Estimated by a model fitted to DFT

We ran ML-r2SCAN+rVV10 on P4/mmm MnIr(112) on Pnma Sr2Ge(100) (remark: this method failed a lab check: work of separation) and found that its work of separation per unit area is 2.09 J/m².
We ran ML-r2SCAN+rVV10 on Pd(001)/TaN(101̄1) (ε-TaN type) (remark: this method has passed no lab check, and failed one on pairs that react) and found that its interface separation energy is 3.63 J/m².
When cubic K(110) grown on orthorhombic NiSi(001) is calculated with ML-r2SCAN+rVV10, the work of separation per unit area is 1.19 J/m².
We ran ML-r2SCAN+rVV10 on R-3m B(11-20) on P4/nmm PrOI(001) and found that its work of separation per unit area is 0.33 J/m².